Machine-learning estimates, not calculations

N atom at an interstitial site carrying total charge -1 in ZrO2 (monoclinic) was studied in estimated r2SCAN, where its migration barrier equals 1.95 eV. The +2 state of Fe atom at an interstitial site in orthorhombic YF3 was studied in ML-predicted r2SCAN, where its kinetic barrier to long-range diffusion equals 1.5 eV. Within estimated r2SCAN, W_i in charge state +1 in SnO2 (rutile) is found to have a migration barrier of 1.2 eV. The +2 state of mobile interstitial Be in zircon, ZrSiO4 was studied in surrogate r2SCAN, where its rate-limiting migration barrier equals 0.35 eV. Within ML-estimated r2SCAN, Te migration by the vacancy mechanism in Al2O3 (space group R-3c) (corundum, on O's site, paired with a vacancy of O, charge +2) is found to have a migration barrier of 3.38 eV. Within estimated r2SCAN, Mo_Ta bound to a nearest-neighbour Ta vacancy in TaC (space group Fm-3m) (rock-salt) is found to have a diffusion barrier of 5.04 eV. Within surrogate r2SCAN, the Fe_Zn–V_Zn complex carrying total charge -3 in ZnSe (space group F-43m) (zinc-blende) is found to have a migration enthalpy of 1.26 eV. Within estimated r2SCAN, N atom at an interstitial site in charge state -1 in Y2O3 (space group Ia-3) (bixbyite) is found to have an energy barrier for diffusion (excluding formation) of 1.44 eV.